None of the values below was calculated or measured; each is a machine-learned estimate of what the named method would yield. Some random noise has been added.

The bulk-to-interface segregation energy obtained with estimated r2SCAN for an interface between ZrAg (relaxed from COD 1509569) and Si(001) containing a substitutional N atom (remark: an idealized interface) is about -3.51 eV.
The value we adopt for the estimated HSE06 binding energy (separated minus paired, all defects neutral) of Pt at an interstitial site paired with the Ga-on-Zn substitution at nearest-neighbour distance in ZnTe is 0.7 eV.
Within the estimated r2SCAN approximation, the segregation energy (final minus initial energy as the dopant leaves the semiconductor interior for the best interface site) for the Mo_i defect located at the SiGe(001)/Er boundary (remark: an idealized interface) takes the value -1.6 eV.
For an interstitial F atom at the buried interface of Y2In (relaxed from COD 1539401)-covered Si(111) (remark: an idealized interface), the segregation energy (energy change on moving the dopant from inside the semiconductor to its most stable interface site) expected from estimated r2SCAN is -4.63 eV.
The table lists the estimated HSE06 neutral binding energy (referenced to the two isolated neutral defects, positive if pairing is favoured) for interstitial F paired with substitutional Re on the Si site at nearest-neighbour distance in 3C-SiC as 1.82 eV.
The estimated HSE06 functional places the complex binding energy (sum of the two neutral formation energies minus that of the neutral pair) for a single H atom replacing O directly beside a single F atom replacing O in GeO2 (P42/mnm) at 1.5 eV.
Note that the estimated r2SCAN+rVV10 relaxed interfacial work of separation for the Sn(100)/V-ended V2AlC(0001) (211 MAX structure) interface after the addition of 11.3 S atoms per square nanometre (remark: this method has passed no lab check, and failed one on pairs that react) is 0.50 J/m2.
The table lists the estimated r2SCAN interface segregation energy (referenced to the dopant inside the semiconductor, negative if the best interface site attracts it) for an extra S atom between lattice sites located at the Si(001)/TiRh3 (relaxed from COD 1537861) boundary (remark: an idealized interface) as -4.23 eV.
With estimated r2SCAN+rVV10, the relaxed work of separation for the Ru(0001)/GeO2(0001) (quartz structure) boundary decorated with an amount of B equivalent to 1/4 ML (remark: this method failed a lab check: a work of adhesion's change between two substrates) is about 1.7 J/m².
This section concerns the O-on-Ge substitution directly beside a single Ca atom replacing Ge in germanium, whose neutral-pair binding energy (positive when the pair is more stable than its separate neutral parts) in estimated HSE06 is 3.2 eV.
The estimated r2SCAN film-substrate work of separation (including relaxation, with the impurity remaining on the surface where it is more stable) for B-type pentoxide-type Nb2O5(110) coated with Os(0001), with B at an areal density of 2.7 nm^-2 at the boundary (remark: not checked against measurements) is 1.35 J/m2.
Checked the estimated HSE06 binding energy for a defect pair in SiGe, ordered as zinc blende (the real alloy is random) with interstitial Cu next to P at a site normally held by Si (remark: all defects neutral) and got about 0.6 eV.
The table lists the estimated HSE06 pair dissociation energy (energy needed to split the neutral pair into isolated neutral defects) for the Mo_i defect adjacent to Br substituting for Ge in Ge (Fd-3m) as 1.93 eV.
